Estimated by a model fitted to DFT

Crystal	Symmetry	Case	Functional	Remark	Result
aluminum nitride (AlN)	-	manganese–tantalum defect pair (Mn<sub>Al</sub>–Ta<sub>Al</sub>)	ML-estimated hybrid DFT (HSE06)	-	pair binding energy (Fermi energy at mid-gap, energy released on pairing) 1.32 eV
m-hafnium oxide	-	carbon–lithium defect pair (C<sub>i</sub>–Li<sub>i</sub>)	ML-estimated hybrid DFT (HSE06)	-	pair binding energy (C<sub>i</sub><sup>-2</sup> + Li<sub>i</sub><sup>+1</sup> → (C<sub>i</sub>–Li<sub>i</sub>)<sup>-1</sup>, energy released on pairing) 1.14 eV
hexagonal silicon carbide (SiC)	P6<sub>3</sub>mc	v<sub>Si</sub>-mediated As<sub>Si</sub> diffusion, 4H, charge state +2	ML-predicted DFT (r2SCAN)	-	migration barrier 6.12 eV
cubic boron nitride (BN)	F-43m	magnesium–vacancy defect pair (Mg<sub>B</sub>–v<sub>N</sub>)	ML-predicted hybrid DFT (HSE06)	shallow levels aren't counted	E<sub>CBM</sub> - E(-2/-1) 0.56 eV
β-gallium oxide	-	iron–iron defect pair (Fe<sub>Ga</sub>–Fe<sub>Ga</sub>)	estimated hybrid DFT (HSE06)	-	pair binding energy (Fe<sub>Ga</sub><sup>-1</sup> + Fe<sub>Ga</sub><sup>0</sup> → (Fe<sub>Ga</sub>–Fe<sub>Ga</sub>)<sup>-1</sup>, energy released on pairing) 0.06 eV
monoclinic alumina (Al<sub>2</sub>O<sub>3</sub>)	C2/m	Lu<sub>i</sub> migration, θ-phase, charge state +3	estimated DFT (r2SCAN)	-	migration barrier 1.6 eV
magnesium oxide (MgO)	-	Y<sub>i</sub> migration, charge state +3	ML-predicted DFT (r2SCAN)	-	migration barrier 2.74 eV
aluminum arsenide (AlAs)	-	gallium–oxygen defect pair (Ga<sub>Al</sub>–O<sub>i</sub>)	estimated hybrid DFT (HSE06)	-	pair binding energy (Fermi energy at the conduction band edge, energy released on pairing) 0.02 eV
silicon (Si)	-	germanium–manganese defect pair (Ge<sub>Si</sub>–Mn<sub>i</sub>)	estimated hybrid DFT (HSE06)	shallow levels aren't counted	E<sub>CBM</sub> - E(+1/+2) 0.8 eV
monoclinic ZrO2	P21/c	Mg on Zr's site next to interstitial Zr	ML-predicted hybrid DFT (HSE06)	-	pair binding energy (Mg<sub>Zr</sub><sup>-2</sup> + Zr<sub>i</sub><sup>+1</sup> → (Mg<sub>Zr</sub>–Zr<sub>i</sub>)<sup>-1</sup>, energy released on pairing) 1.16 eV
wurtzite GaN	P63mc	Ba on Ga's site next to Mg on Ga's site	estimated hybrid DFT (HSE06)	-	pair binding energy (Fermi energy at the valence band edge, energy released on pairing) 0.81 eV
beta-silicon nitride	P6<sub>3</sub>/m	phosphorus–iron defect pair (P<sub>Si</sub>–Fe<sub>i</sub>)	surrogate hybrid DFT (HSE06)	-	pair binding energy (P<sub>Si</sub><sup>-2</sup> + Fe<sub>i</sub><sup>0</sup> → (P<sub>Si</sub>–Fe<sub>i</sub>)<sup>-2</sup>, energy released on pairing) 2.33 eV